formula & theory & remark & result \\
\hline
GaSb/Hg0.5625Cd0.4375Se0.9375Te0.0625 heterostructure, coherently strained to (001)-oriented GaSb & ML-HSE06 with spin–orbit coupling & this method failed a lab check & VBO (GaSb relative to Hg0.5625Cd0.4375Se0.9375Te0.0625) 0.83 eV \\
AlP0.375Sb0.625/Si0.1875P0.8125 heterostructure, coherently strained to (001)-oriented InP & ML-HSE06 with spin–orbit coupling & this method failed a lab check & VBO (AlP0.375Sb0.625 relative to Si0.1875P0.8125) 0.20 eV \\
In0.3125Ga0.6875As0.0625Sb0.9375/InAs0.875P0.125 heterostructure, coherently strained to (001)-oriented AlSb & ML-HSE06 with spin–orbit coupling & this method failed a lab check & VBO (In0.3125Ga0.6875As0.0625Sb0.9375 relative to InAs0.875P0.125) 0.57 eV \\
Zn0.0625Mg0.9375S/Cd0.6875Mg0.3125S heterostructure, coherently strained to (001)-oriented GaAs & ML-HSE06 with spin–orbit coupling & this method failed a lab check & VBO (Zn0.0625Mg0.9375S relative to Cd0.6875Mg0.3125S) -0.65 eV \\
AlAs0.75Sb0.25/InAs0.25P0.75 heterostructure, coherently strained to (001)-oriented InP & ML-HSE06 with spin–orbit coupling & this method failed a lab check & VBO (AlAs0.75Sb0.25 relative to InAs0.25P0.75) 0.14 eV \\
Al0.8125Ga0.1875As0.625Sb0.375/InAs0.125P0.875 on GaP0.3125Sb0.6875(001) & ML-HSE06 with spin–orbit coupling & this method failed a lab check & VBO (Al0.8125Ga0.1875As0.625Sb0.375 relative to InAs0.125P0.875) 0.37 eV \\
In0.3125Al0.6875As0.8125Sb0.1875/Si0.40625Ge0.59375 on Ge(110) & ML-HSE06 with spin–orbit coupling & this method failed a lab check & VBO (In0.3125Al0.6875As0.8125Sb0.1875 relative to Si0.40625Ge0.59375) -0.17 eV \\
In0.9375Ga0.0625As/In0.75Al0.25P heterostructure, coherently strained to (001)-oriented In0.41Al0.59As & ML-HSE06 with spin–orbit coupling & this method failed a lab check & VBO (In0.9375Ga0.0625As relative to In0.75Al0.25P) 0.70 eV \\
InAs0.1875P0.8125/Al0.25Ga0.75As heterostructure, coherently strained to (001)-oriented AlAs & ML-HSE06 with spin–orbit coupling & this method failed a lab check & VBO (InAs0.1875P0.8125 relative to Al0.25Ga0.75As) -0.02 eV \\
InP/Al0.625Ga0.375As0.875Sb0.125 on InP(001) & ML-HSE06 with spin–orbit coupling & this method failed a lab check & VBO (InP relative to Al0.625Ga0.375As0.875Sb0.125) -0.40 eV \\
Al0.875In0.125P/Al0.6875Ga0.3125As on AlAs(001) & ML-HSE06 with spin–orbit coupling & this method failed a lab check & VBO (Al0.875In0.125P relative to Al0.6875Ga0.3125As) -0.46 eV \\
In0.5625Al0.4375As/In0.625Al0.375P on InP(001) & ML-HSE06 with spin–orbit coupling & this method failed a lab check & VBO (In0.5625Al0.4375As relative to In0.625Al0.375P) 0.28 eV \\
Zn0.125Mg0.875Se/Zn0.125Mg0.875S0.125Se0.875 on InP(001) & ML-HSE06 with spin–orbit coupling & this method failed a lab check & VBO (Zn0.125Mg0.875Se relative to Zn0.125Mg0.875S0.125Se0.875) 0.04 eV \\
Si/Zn0.75Cd0.25S heterostructure, coherently strained to (110)-oriented InP & ML-HSE06 with spin–orbit coupling & this method failed a lab check & VBO (Si relative to Zn0.75Cd0.25S) 1.22 eV \\
Si0.46875Ge0.53125/Si heterostructure, coherently strained to (001)-oriented Si0.875Ge0.125 & ML-HSE06 with spin–orbit coupling & this method failed a lab check & VBO (Si0.46875Ge0.53125 relative to Si) 0.50 eV \\
AlP0.8125Sb0.1875/In0.25Al0.75As on GaSb(001) & ML-HSE06 with spin–orbit coupling & this method failed a lab check & VBO (AlP0.8125Sb0.1875 relative to In0.25Al0.75As) 0.08 eV \\
GaAs0.3125Sb0.6875/InAs0.125P0.875 heterostructure, coherently strained to (001)-oriented InAs & ML-HSE06 with spin–orbit coupling & this method failed a lab check & VBO (GaAs0.3125Sb0.6875 relative to InAs0.125P0.875) 0.72 eV \\
In0.375Ga0.625As0.0625Sb0.9375/In0.25Al0.0625Ga0.6875Sb heterostructure, coherently strained to (001)-oriented In0.875Al0.125As & ML-HSE06 with spin–orbit coupling & this method failed a lab check & VBO (In0.375Ga0.625As0.0625Sb0.9375 relative to In0.25Al0.0625Ga0.6875Sb) 0.02 eV \\
InP/Hg0.0625Mg0.9375S0.5625Te0.4375 heterostructure, coherently strained to (001)-oriented InAs0.1875P0.8125 & ML-HSE06 with spin–orbit coupling & this method failed a lab check & VBO (InP relative to Hg0.0625Mg0.9375S0.5625Te0.4375) 0.34 eV \\
InAs0.875P0.125/Hg0.4375Zn0.25Cd0.125Mg0.1875Se heterostructure, coherently strained to (001)-oriented InAs & ML-HSE06 with spin–orbit coupling & this method failed a lab check & VBO (InAs0.875P0.125 relative to Hg0.4375Zn0.25Cd0.125Mg0.1875Se) 0.49 eV \\
In0.6875Ga0.3125As0.5625P0.4375/GaP heterostructure, coherently strained to (001)-oriented GaAs0.25Sb0.75 & ML-HSE06 with spin–orbit coupling & this method failed a lab check & VBO (In0.6875Ga0.3125As0.5625P0.4375 relative to GaP) -0.13 eV \\
In0.125Al0.875P/AlAs on GaP(110) & ML-HSE06 with spin–orbit coupling & this method failed a lab check & VBO (In0.125Al0.875P relative to AlAs) -0.59 eV \\
In0.5Ga0.5P0.9375Sb0.0625/In0.4375Ga0.5625P heterostructure, coherently strained to (001)-oriented InP & ML-HSE06 with spin–orbit coupling & this method failed a lab check & VBO (In0.5Ga0.5P0.9375Sb0.0625 relative to In0.4375Ga0.5625P) 0.08 eV \\
In0.6875Ga0.3125As0.4375Sb0.5625/In0.125Al0.5625Ga0.3125P heterostructure, coherently strained to (001)-oriented GaSb & ML-HSE06 with spin–orbit coupling & this method failed a lab check & VBO (In0.6875Ga0.3125As0.4375Sb0.5625 relative to In0.125Al0.5625Ga0.3125P) 0.64 eV \\
Al0.3125Ga0.6875P/GaAs heterostructure, coherently strained to (001)-oriented GaAs & ML-HSE06 with spin–orbit coupling & this method failed a lab check & VBO (Al0.3125Ga0.6875P relative to GaAs) -0.48 eV \\
InP/InAs0.5P0.5 heterostructure, coherently strained to (001)-oriented AlP0.25Sb0.75 & ML-HSE06 with spin–orbit coupling & this method failed a lab check & VBO (InP relative to InAs0.5P0.5) -0.17 eV \\
Al0.1875Ga0.8125P/In0.1875Ga0.8125P heterostructure, coherently strained to (001)-oriented GaSb & ML-HSE06 with spin–orbit coupling & this method failed a lab check & VBO (Al0.1875Ga0.8125P relative to In0.1875Ga0.8125P) -0.01 eV \\
Al0.4375Ga0.5625Sb/In0.375Al0.5Ga0.125As0.5Sb0.5 on In0.25Al0.75Sb(001) & ML-HSE06 with spin–orbit coupling & this method failed a lab check & VBO (Al0.4375Ga0.5625Sb relative to In0.375Al0.5Ga0.125As0.5Sb0.5) 0.20 eV \\
MgSe0.8125Te0.1875/In0.25Al0.75Sb heterostructure, coherently strained to (001)-oriented InAs & ML-HSE06 with spin–orbit coupling & this method failed a lab check & VBO (MgSe0.8125Te0.1875 relative to In0.25Al0.75Sb) -1.89 eV \\
In0.375Ga0.625Sb/In0.75Al0.25As0.9375Sb0.0625 heterostructure, coherently strained to (001)-oriented InAs & ML-HSE06 with spin–orbit coupling & this method failed a lab check & VBO (In0.375Ga0.625Sb relative to In0.75Al0.25As0.9375Sb0.0625) 0.76 eV \\
GaAs0.375Sb0.625/Hg0.6875Mg0.3125S heterostructure, coherently strained to (001)-oriented InP & ML-HSE06 with spin–orbit coupling & this method failed a lab check & VBO (GaAs0.375Sb0.625 relative to Hg0.6875Mg0.3125S) 1.41 eV \\
MgSe/InP heterostructure, coherently strained to (001)-oriented Zn0.5Mg0.5Se & ML-HSE06 with spin–orbit coupling & this method failed a lab check & VBO (MgSe relative to InP) -1.39 eV \\